an ML model of the study of adsorption in HSE06+D4 (starting from r2SCAN's structures) gives the (10-14) surface of AgBi2TeS3 in R-3m an adsorption energy ΔE_O calculated with HSE06+D4 of 1.58 eV.